Machine-learned estimates follow: all values approximate what the named method would give, and none is a calculation or measurement. Some random noise has been added.

ML-predicted r2SCAN | MoB(112) (α-MoB structure) covered first with 7.8e14 atoms/cm² of Mn and then with Y(0001) (remark: not checked against measurements) | interfacial work of separation (both surfaces relaxed, impurity retained by the one that binds it more strongly) | about 3.36 J/m²
Density functional theory with ML-predicted r2SCAN+rVV10 puts the relaxed film-substrate work of separation for an interface holding 1.3e15 atoms/cm² of Cl between Mo(110) and Pd-ended delafossite-type PdCoO2(0001) (remark: this method has passed no lab check, and failed one on pairs that react) at about 2.3 J/m2.
Q: What is the ML-predicted HSE06 interstitial trapping energy for the H_i defect bound to a cluster of two Al substituted next to a vacancy in silicon (remark: all defects neutral)? A: about 2.43 eV.
Q: What is the ML-predicted HSE06 pair binding energy for W occupying one Ga site and Ba on the Ga sublattice on neighbouring sites in wurtzite GaN (remark: all defects neutral)? A: 1.2 eV.
The ML-predicted HSE06 value of the pair binding energy (energy of the isolated neutral defects minus that of the neutral pair) for the first-neighbour pair formed by a vacancy on the Zn sublattice and a single Zn interstitial in ZnO (P63mc) is about 6.6 eV.
Q: What is the ML-predicted r2SCAN interface segregation energy (referenced to the dopant inside the semiconductor, negative if the best interface site attracts it) for interstitial Au at the interface between ScAg and Si(110) (remark: an idealized interface)? A: -3.07 eV.
The pairing energy (isolated neutral defects minus neutral pair, positive if bound) that ML-predicted HSE06 assigns to a pair of adjacent defects in silicon comprising a substitutional Bi atom and Cd on the Si sublattice is 1.6 eV.
